According to ML-r2SCAN with HSE06's shift, amorphous Hf0.85Y0.15O1.78N0.09 (remark: a learned potential made the glass; this method failed a lab check) has an estimated Tauc bandgap E_g of 4.65 eV.
According to ML-r2SCAN with HSE06's shift, amorphous (Nb2O5)0.587(ZrO2)0.206(SiO2)0.206 (remark: a learned potential made the glass; this method failed a lab check) has an estimated Tauc bandgap E_g of 4.26 eV.